| Compound | Space group | Method | Formation energy [eV/atom] |
|---|---|---|---|
| K3Cr(CN)6 | I-42d | ML-r²SCAN | -0.2 |